Surrogate-model predictions for known or invented materials:

Crystal & Space group & System & Functional & Energy cost of swapping two nearby atoms [eV] \\
\hline
InPt$_5$Sc$_6$ & Cmmm & interchange of one Sc atom and one Pt atom, charge: 0 & ML-DFT-r2SCAN & 1.7 \\
IrTa$_3$ & Pm-3n & interchange of one Ir atom and one Ta atom, charge: 0 & ML-DFT-r2SCAN & 2.0 \\
Au$_3$Y$_3$Sb$_4$ & I-43d & interchange of one Au atom and one Sb atom, charge: 0 & ML-r²SCAN+rVV10 & 3.2 \\
Ir$_2$RuNb$_3$ & Cmmm & interchange of one Ru atom and one Nb atom, charge: 0 & ML-DFT-r2SCAN & 0.3 \\
Ga$_2$PdY$_2$ & P4/mbm & interchange of one Pd atom and one Y atom, charge: 0 & ML-DFT-r2SCAN & 2.6 \\
AgCa$_2$N & Cmcm & interchange of one Ag atom and one Ca atom, charge: 0 & ML-DFT-r2SCAN & 2.1 \\
Tl$_4$FeSnTe$_2$W & I-42m & interchange of one W atom and one Te atom, charge: 0 & ML-DFT-r2SCAN & 4.3 \\
ZnRb$_2$Cs$_2$P$_2$ & R-3m & interchange of one Cs atom and one Zn atom, charge: 0 & ML-DFT-r2SCAN & 2.0 \\
Si$_2$Ag$_4$Ru$_4$S & P-1 & interchange of one Ru atom and one Si atom, charge: 0 & ML-DFT-r2SCAN & 2.1 \\
thulium niobate (TmNbO$_4$) & C2/c & interchange of one Nb atom and one Tm atom, charge: 0 & ML-DFT-r2SCAN & 2.5 \\
Mg$_2$Ga$_2$Sc$_7$ & R3 & interchange of one Ga atom and one Mg atom, charge: 0 & ML-DFT-r2SCAN & 0.3 \\
Tb$_{12}$CuAl$_{4}$ & Im$\bar{3}$m & Tb/Cu site exchange, charge: 0 & ML-DFT-r2SCAN & 1.6 \\
In$_3$Sc$_{11}$YP$_6$ & Pm-3m & interchange of one P atom and one In atom, charge: 0 & ML-DFT-r2SCAN & 1.1 \\
CuSc$_2$Ge & Fm-3m & interchange of one Sc atom and one Cu atom, charge: 0 & ML-DFT-r2SCAN & 1.7 \\
TiCr & Amm2 & Ti and Cr on each other's sites, charge: 0 & ML-DFT-r2SCAN & 0.2 \\
HfMg$_7$Li$_6$P$_8$ & F-43m & interchange of one Li atom and one Mg atom, charge: 0 & ML-DFT-r2SCAN & 0.5 \\
Sn$_2$Ba$_3$O$_7$ & Cmcm & interchange of one Sn atom and one Ba atom, charge: 0 & ML-DFT-r2SCAN & 4.5 \\
Pt$_4$PdY & P-6m2 & interchange of one Y atom and one Pt atom, charge: 0 & ML-DFT-r2SCAN & 3.0 \\
LaCo2In & P42/mnm & In and Co on each other's sites, charge: 0 & ML-DFT-r2SCAN & 1.0 \\
AlPdGe & F-43m & interchange of one Pd atom and one Al atom, charge: 0 & ML-DFT-r2SCAN & 1.4 \\
Zn$_2$SiSe$_4$ & P-42m & interchange of one Si atom and one Zn atom, charge: 0 & ML-r²SCAN+rVV10 & 1.8 \\
Zn$_7$NiO$_8$ & Cm & interchange of one Ni atom and one Zn atom, charge: 0 & ML-DFT-r2SCAN & 0.2 \\
ordered Hg$_{0.5}$Mg$_{0.5}$S & Pmn2$_1$ & interchange of one Mg atom and one Hg atom, charge: 0 & ML-r²SCAN+rVV10 & -0.1 \\
ordered W$_{0.875}$Mo$_{0.125}$Se$_2$ & P-6m2 & interchange of one Mo atom and one W atom, charge: 0 & ML-r²SCAN+rVV10 & 0.0 \\